Machine-learning estimates for possibly hypothetical materials (not calculations).

When chromium platinum phosphide (Cr2Pt8P) (P4/mmm, no. 123) is calculated with ML-r2SCAN, the interband imaginary permittivity ε″ at 1.25 eV is 34.5.
When intermetallic Ti2CoRh (P4/mmm, no. 123) is calculated with ML-r2SCAN, the ρ_0 × λ is 11.6 ×10⁻¹⁶ Ω m².
We ran ML-r2SCAN+U+rVV10 on F12NiP2 (P-1, no. 2) and found that its estimated volume deformation potential of the band gap a_V is -0.59 eV.
We ran ML-r2SCAN+rVV10 on scandium nickel indium telluride (ScNiIn2Te) (P4/mmm, no. 123) and found that its Fermi-surface rms average of v_F is 5.41 ×10⁵ m/s.
When BiBrI2 (Cmcm, no. 63) is calculated with ML-r2SCAN+SOC, the r2SCAN band gap with spin-orbit coupling is 1.40 eV.
When intermetallic Ru5Pd2 (R-3m, no. 166) is calculated with ML-r2SCAN, the electronic DOS g(E_F) is 0.98 per eV per atom.
We ran ML-r2SCAN on Co2IrZn (P4/mmm) and found that its width of the photon-energy range with hyperbolic dispersion is 0.000 eV.
We ran ML-r2SCAN on BN3Ti4 (P6_3/mmc, no. 194) and found that its abs. cross section per particle volume (small sphere in water, 400–700 nm) is 21.4 μm²/μm³.
When intermetallic ZrCoZn (Pnma, no. 62) is calculated with ML-r2SCAN, the electronic density of states at the Fermi level N(E_F) is 0.565 per eV per atom.
We ran ML-r2SCAN+rVV10 shifted to the HSE06 gap on Cl2Pb5Se4 (C2/m, no. 12) and found that its photon energy at which the direct absorption coefficient reaches 1 μm⁻¹ is 1.67 eV.
When Ba2CoF12Hg2Zn (C2, no. 5) is calculated with ML-r2SCAN, the hole DOS effective mass is 13.7 mₑ.
When Ca2Yb2O5 (R-3m) is calculated with ML-HSE06, the total magnetic moment per atom is 0.039 Bohr magnetons per atom.
We ran ML-r2SCAN on hafnium titanium zinc nitride (HfTiZn2N4) (P-3m1, no. 164) and found that its total magnetic moment per atom is 0.000 Bohr magnetons per atom.
We ran ML-r2SCAN+rVV10 on P-3m1 TiTe2(0001) on Fm-3m TiN(100), fit 2 and found that its work function of TiTe2 minus that of TiN is 2.19 eV.
When Sc3Pt (P63/mmc) is calculated with ML-r2SCAN, the crystal density is 6.47 g/cm^3.
When Pb3S2Se (C2/c, no. 15) is calculated with ML-r2SCAN+rVV10, the frequency of the uppermost LO branch as q → 0 is 217 1/cm.
We ran ML-r2SCAN on a neutral Sn vacancy in Zr8SnSi7 (P-1) (Sn-rich) and found that its formation energy before relaxation is 2.50 eV.
When Ti6Zr7 (R-3m) is calculated with ML-r2SCAN, the electronic DOS g(E_F) is 1.01 per eV per atom.
When lanthanum iron tin antimonide (La2Fe2Sn3Sb3) (P1, no. 1) is calculated with ML-r2SCAN, the ρ_0 × λ is 44.2 ×10⁻¹⁶ Ω m².
We ran ML-r2SCAN on intermetallic ZrHf2Au6 (C2/m, no. 12) and found that its ρ_0 × λ is 21.2 ×10⁻¹⁶ Ω m².
We ran ML-r2SCAN on strontium calcium oxide (SrCa2O2) (P4/mbm, no. 127) and found that its width of the photon-energy range with hyperbolic dispersion is 0.254 eV.
When SrMn3ZnF10 (C2/c) is calculated with ML-r2SCAN+U and HSE06, the R (below E_g) is 0.0386.
We ran ML-r2SCAN on intermetallic Y2ScRu (Imm2, no. 44) and found that its imaginary permittivity ε″ at 633 nm is 16.8.
We ran ML-r2SCAN on NOTa (C2/m, no. 12) and found that its ε_0 − ε_∞ is 24.3.